Estimates for ideal, clean interfaces

Calculations on Pm-3m ThRh3(110) on Pbam Ca2SnO4(010) with estimated r²SCAN+rVV10 (remark: this method failed a lab check: work of separation) yield an ideal work of separation (W_sep) of 3 J/m2.

With estimated r²SCAN+rVV10, we obtain for the cubic Pd(111)/hexagonal BaAg₅(0001) interface an ideal work of separation (W_sep) of 3 J/m2.

Calculations on P6/mmm SrPd5(0001) on I4/mcm CuAl2(110) with estimated r²SCAN+rVV10 yield an ideal work of separation (W_sep) of 4.2 J/m2.

Calculations on the cubic VN(100)/tetragonal TiAl(001) interface with estimated r²SCAN+rVV10 yield an ideal work of separation (W_sep) of 4.9 J/m2.

With estimated r²SCAN+rVV10, we obtain for Zr(0001) on YB6(111) (calcium hexaboride structure) (remark: this method has passed no lab check, and failed one on pairs that react) a separation work of 3.3 J/m2.

With estimated r²SCAN+rVV10, we obtain for I4/mcm Ta2Ni(110) on Fm-3m InTe(111) an ideal work of separation (W_sep) of 2.8 J/m2.

With estimated r²SCAN+rVV10, we obtain for the tetragonal Nb₅Se₄(100)/rhombohedral GaF₃(01-12) interface (remark: this method failed a lab check: work of separation) an ideal work of separation (W_sep) of 0.6 J/m2.

Calculations on the orthorhombic KO(110)/trigonal BeF₂(10-11) interface with estimated r²SCAN+rVV10 yield an ideal work of separation (W_sep) of 1.2 J/m2.

With estimated r²SCAN+rVV10, we obtain for P4/nmm BaHBr(001) on P42/mnm ZnSb2O6(100) an ideal work of separation (W_sep) of 0.8 J/m2.

With estimated r²SCAN+rVV10, we obtain for the orthorhombic AuSn₄(001)/orthorhombic InVO₄(010) interface (remark: this method failed a lab check: work of separation) an ideal work of separation (W_sep) of 1 J/m2.

Calculations on the cubic NaI(110)/tetragonal MgSb₂O₆(001) interface with estimated r²SCAN+rVV10 yield an ideal work of separation (W_sep) of 0.6 J/m2.

Calculations on the trigonal Ge₂Sb₂Te₅(0001)/trigonal InSiTe₃(0001) interface with estimated r²SCAN+rVV10 yield an ideal work of separation (W_sep) of 0.3 J/m2.